Formula; Space group; Theory; Result
NiAl8; P-3; ML-r2SCAN meta-GGA; bulk modulus 102 GPa
Ca₅LaGe₃(0001); R3̄m; ML-r2SCAN meta-GGA; work function 2.32 eV